A fitted model's guesses for materials that may not exist (not first-principles results)

Task: estimate the ML-r2SCAN+rVV10 result for ZrB2(10-11) [P6/mmm] on top of TiIr3(111) [Pm-3m].
Answer: contact potential -0.92 eV

Task: estimate the ML-r2SCAN+rVV10 result for Ta2N(10-10) [P-31m] on top of Ag3Sn(100) [Pmmn].
Answer: contact potential -0.36 eV

Task: estimate the ML-r2SCAN+rVV10 result for Imma BaAg2(011) on P63/mmc Zr3Al3C5(0001).
Answer: contact potential -0.79 eV

Task: estimate the ML-r2SCAN+rVV10 result for TiSi2(010) [Cmcm] on top of Rh(111) [Fm-3m].
Answer: contact potential -0.62 eV

Q: What does ML-r2SCAN+rVV10 give for Sn(100) [I4_1/amd] on top of Al(100) [Fm-3m]?
A: The contact potential is -0.26 eV.

Q: What does ML-r2SCAN+rVV10 give for RhTe(10-10) [P6_3/mmc] on top of ZrSi2(010) [Cmcm]?
A: The contact potential is 1.08 eV.

Q: What does ML-r2SCAN+rVV10 give for MoO2(10-1) [P2_1/c] on top of Mo2B(101) [I4/mcm]?
A: The contact potential is 0.97 eV.

Task: estimate the ML-r2SCAN+rVV10 result for CrO2(100) [P4_2/mnm] on top of K(110) [Im-3m].
Answer: contact potential 3.53 eV

Task: estimate the ML-r2SCAN+rVV10 result for Fm-3m Co2MnGe(111) on Cmcm ZrSi2(010).
Answer: contact potential -0.77 eV

Q: What does ML-r2SCAN+rVV10 give for Ni2Si(001) [Pnma] on top of LiTl(110) [Pm-3m]?
A: The contact potential is 1.16 eV.

Task: estimate the ML-r2SCAN+rVV10 result for Fm-3m Pt(111) on P4/nmm CuMnAs(100), fit 2.
Answer: contact potential 1.58 eV

Task: estimate the ML-r2SCAN+rVV10 result for Ti3AlC2(0001) [P6_3/mmc] on top of Co2FeSi(111) [Fm-3m].
Answer: contact potential 0.30 eV

Task: estimate the ML-r2SCAN+rVV10 result for ThN(100) [Fm-3m] on top of TiSb2(101) [I4/mcm].
Answer: contact potential -2.07 eV

Task: estimate the ML-r2SCAN+rVV10 result for PdGe(111) [Pnma] on top of Ta(100) [Im-3m], coincidence cell 4.
Answer: contact potential 0.74 eV

Task: estimate the ML-r2SCAN+rVV10 result for Ti6Ge5(010) [Ibam] on top of WC(10-10) [P-6m2].
Answer: contact potential -1.38 eV

Q: What does ML-r2SCAN+rVV10 give for Fm-3m Ag(100) on Fd-3m TiW(110) [bcc (110)]?
A: The contact potential is -0.34 eV.

Q: What does ML-r2SCAN+rVV10 give for Na(110) [Im-3m] on top of PtGe2(110) [Pnnm]?
A: The contact potential is -1.56 eV.

Task: estimate the ML-r2SCAN+rVV10 result for PtGe2(101) [Pnnm] on top of TiSi(210) [Pnma].
Answer: contact potential 0.20 eV

Q: What does ML-r2SCAN+rVV10 give for Co2MnGe(110) [Fm-3m] on top of Pd2B(110) [Pnnm]?
A: The contact potential is 0.31 eV.

Task: estimate the ML-r2SCAN+rVV10 result for ZrTe5(010) [Cmcm] on top of NbSe2(0001) [P6_3/mmc].
Answer: contact potential -1.24 eV

Q: What does ML-r2SCAN+rVV10 give for Pt(100) [Fm-3m] on top of LaSb(100) [Fm-3m]?
A: The contact potential is 1.96 eV.

Task: estimate the ML-r2SCAN+rVV10 result for TiSi(210) [Pnma] on top of Ti5Si4(001) [P4_12_12].
Answer: contact potential 0.55 eV

Task: estimate the ML-r2SCAN+rVV10 result for P63/mmc Zr(10-10) on I4/mcm Zr2Ni(211).
Answer: contact potential -0.15 eV

Task: estimate the ML-r2SCAN+rVV10 result for TiGa3(001) [I4/mmm] on top of Bi2Ru2O7(111) [Fd-3m].
Answer: contact potential -0.31 eV